Crystal; Symmetry; System; Functional; E_vac − EF [eV]
Ca3 Ga9 Ni2; Immm; (001) slab; ML-r2SCAN+rVV10; 3.3